crystal  space group  system  functional  remark  (-1/0) thermodynamic transition level below the conduction band edge [eV]
La3ScO6  Ia-3, no. 206  Sc antisite on the La site  ML-r²SCAN with HSE06 band edges  further charges may be stable  0.0
Bi2BeS4  P2_1/c, no. 14  Bi vacancy defect  ML-DD-RSH-CAM  further charges may be stable  1.6